SnSrAg2Se4 in I-42m, at T = 300 K; ML-r2SCAN+rVV10; lattice thermal conductivity without isotope scattering: 0.4 W m-1 K-1
(10-10)-oriented ZnNi2Os6 surface in P-62m; ML-DFT (r2SCAN); work function Φ: 4.9 eV